Within ML-r²SCAN, the neutral Mg vacancy in Mg3 P1 (I-4) (Mg-rich) is found to have a defect formation enthalpy ΔH$_{f}$ of 0.35 eV.
Within ML-r²SCAN, Bi1 K1 O2 (C2/c) is found to have a high-frequency dielectric constant ε$_{∞}$ (r2SCAN) of 3.95.
the (0 1 3) Ca2 Mg1 Pd2 surface (Immm) was studied in ML-r²SCAN, where its work function Φ equals 3.13 eV.
The (012) surface of Sr6Pd2Ga (Fmmm) was studied in ML-r2SCAN+rVV10, where its work function Φ equals 2.72 eV.